Estimates, from a fitted model

# ML-estimated formation enthalpy [eV/at.]; ML-estimated total thermal conductivity [W/(m K)]; ML-estimated mean atomic volume [Å³ per atom]
Cd(HS)₂ = -0.39, 2.95, 18.09
NaAg9GeTe7 = -0.21, 0.238, 25.9
NaFe$_{5}$O$_{8}$ = -1.74, 5.6, 10.99
GaTeI$_{7}$ = -0.33, 0.53, 43.0
H$_{2}$NSb = 0.08, 6.1, 14.43
AsF3 = -2.19, 1.29, 16.48
LaEuS$_{3}$ = -2.34, 1.50, 23.9
Y$_{0.95}$Sc$_{0.05}$H$_{1.9}$ = -0.78, 37.2, 11.84
Eu$_{2}$RuO$_{4}$ = -2.62, 3.31, 13.30
Rb₂NaNdBr₆ = -2.11, 0.54, 36.0
RuSeO5 = -0.82, 5.5, 13.01
Cs$_{6}$Na$_{4}$Ce$_{3}$TaCl$_{24}$ = -2.37, 0.55, 31.3
Sr$_{2}$ZnO$_{3}$ = -2.65, 2.46, 14.95
Cs8Ba3Ga4Te3Se10 = -1.42, 0.499, 37.8
Tc$_{3}$BiBr$_{15}$ = -0.63, 0.59, 31.5
CoVO4 (space group Cmcm) = -1.88, 6.5, 11.26
potassium hexachloroniobate(IV) = -1.91, 0.80, 27.2
cesium hexabromobismuthate(III) (space group No. 84) = -1.55, 0.296, 42.0
Ge$_{3}$P = -0.05, 8.2, 21.2
Dy$_{51}$Zr$_{14}$ = -0.06, 9.7, 29.5
Cd$_{0.96}$Y$_{0.04}$O = -1.43, 4.99, 13.28
AuO = -0.02, 8.0, 14.35
KSrO2 = -2.15, 3.09, 17.71
CuPb3 = 0.06, 21.0, 25.2